Estimated by a model fitted to DFT

With estimated HSE06, we obtain for B on Hf's site next to N on O's site in HfO2 (Pca21) (remark: shallow levels aren't counted) a transition level below conduction band (-2/-3) of 0.49 eV.
With ML-predicted HSE06, we obtain for Ti on Si's site next to interstitial F in 3C-SiC (F-43m) a binding energy (positive if they attract) (Ti_Si(0) + F_i(-1) → Ti_Si–F_i(-1)) of 0.59 eV.